Estimates for ideal, clean interfaces

Calculations on CrSi2-type TaGe₂(10-10) on a cubic NiAl(110) substrate with ML-r²SCAN+rVV10 yield an interfacial work of separation of 2.96 J/m2.
Calculations on face-centered cubic Ag(110) on an α-Ga(001) substrate with ML-r²SCAN+rVV10 yield an interfacial work of separation of 1.61 J/m2.
With ML-r²SCAN+rVV10, we obtain for cubic Laves phase ZrW₂(111) on a hexagonal Ti(0001) substrate an interfacial work of separation of 5.68 J/m2.
With ML-r²SCAN+rVV10, we obtain for tetragonal TaP(103) on a tetragonal Cu₂ZnGeS₄(110) substrate (remark: this method failed a lab check: work of separation) an interfacial work of separation of 0.93 J/m2.
Calculations on orthorhombic KO(010) on a cubic CaF₂(110) substrate with ML-r²SCAN+rVV10 yield an interfacial work of separation of 0.56 J/m2.
With ML-r²SCAN+rVV10, we obtain for P4/mmm MnPd(001) on Fm-3m Co2MnSi(110) an interfacial work of separation of 3.8 J/m2.
Calculations on tetragonal PaAs₂(001) on a kesterite-type Cu₂ZnSnS₄(100) substrate with ML-r²SCAN+rVV10 (remark: this method failed a lab check: work of separation) yield an interfacial work of separation of 0.98 J/m2.
With ML-r²SCAN+rVV10, we obtain for a film of Ce(001) on MoO₂(100) (remark: this method has passed no lab check, and failed one on pairs that react) an interfacial work of separation of 2.96 J/m2.
With ML-r²SCAN+rVV10, we obtain for Pnma LaGaO3(100) on Fm-3m Mg2Si(110) an interfacial work of separation of 1.64 J/m2.
With ML-r²SCAN+rVV10, we obtain for P4/nmm TaMoN(001) on I4/m Ba2CaWO6(001) (remark: this method failed a lab check: work of separation) an interfacial work of separation of 1.97 J/m2.
Calculations on tetragonal Zr₂Si(001) on an α-W(110) substrate with ML-r²SCAN+rVV10 yield an interfacial work of separation of 4.78 J/m2.
With ML-r²SCAN+rVV10, we obtain for Cmcm SnSe(010) on Fd-3m ZnCr2O4(100) an interfacial work of separation of 1.03 J/m2.